Calculated results with some random noise added

Within approximate HSE, the (Sc_Ga–Beᵢ) defect complex in GaN (remark: at or just beyond a band edge in HSE06) is found to have an E(+2/+1) - E_VBM of 2.69 eV.
Within approximate HSE, the (As_Si–Cᵢ) defect complex in 4H-CSi is found to have an E(0/-1) - E_VBM of 2.54 eV.
Within approximate HSE, the (Mg_Al–V_O) defect complex in alpha-Al₂O₃ (R3̄c) is found to have an E(0/-1) - E_VBM of 5.24 eV.
The (Al_Si–F_O) defect complex in zircon-type O₄SiZr was studied in approximate HSE, where its E(0/-1) - E_VBM equals 6.12 eV.
The (Sc_Mg–V_O) defect complex in MgO was studied in approximate HSE, where its E(+1/0) - E_VBM equals 5.49 eV.
As on Ga's site next to Be on Ga's site in zinc-blende GaAs (F-43m) was studied in approximate HSE, where its E(+1/0) - E_VBM equals 1 eV.
The (Ga_Si–Sn_Si) defect complex in quartz (O₂Si) (P3₂21) was studied in approximate HSE (remark: the host may rearrange around Ga_Si–Sn_Si(+1)), where its E(+1/0) - E_VBM equals -0.16 eV.
Within approximate HSE, the (Ge_Al–Hᵢ) defect complex in AlN is found to have an E(0/-2) - E_VBM of 4.65 eV.
Within approximate HSE, In on Si's site next to a vacancy of Si in diamond cubic Si (Fd-3m) is found to have an E(-1/-2) - E_VBM of 0.97 eV.
Within approximate HSE, the (Ca_Zr–La_Zr) defect complex in m-O₂Zr (remark: the host may rearrange around Ca_Zr–La_Zr(0); the host may rearrange around Ca_Zr–La_Zr(-1)) is found to have an E(0/-1) - E_VBM of 0.63 eV.
Within approximate HSE, P on Te's site in zinc-blende CdTe (F-43m) (remark: the host may rearrange around P_Te(+1)) is found to have an E(+1/-1) - E_VBM of 0.44 eV.
Within approximate HSE, the (N_O–V_In) defect complex in GaInO₄Zn (P2/m) (an ordered alloy) (remark: N_O–v_In(+2) may not be converged) is found to have an E(+2/+1) - E_VBM of 1.59 eV.
Within approximate HSE, a vacancy of O next to interstitial H in HfSiO4 (I41/amd) is found to have an E(-2/-3) - E_VBM of 6.79 eV.
Sr on Hf's site next to Y on Hf's site in monoclinic HfO2 (P21/c) was studied in approximate HSE (remark: the host may rearrange around Sr_Hf–Y_Hf(0); the host may rearrange around Sr_Hf–Y_Hf(-1)), where its E(0/-1) - E_VBM equals 0.55 eV.
The (Y_Ca–V_F) defect complex in CaF₂ (Fm3̄m) was studied in approximate HSE, where its E(0/-1) - E_VBM equals 9.56 eV.
The (Ca_Ga–In_Ga) defect complex in beta-Ga₂O₃ (C2/m) was studied in approximate HSE, where its E(+1/0) - E_VBM equals 0.91 eV.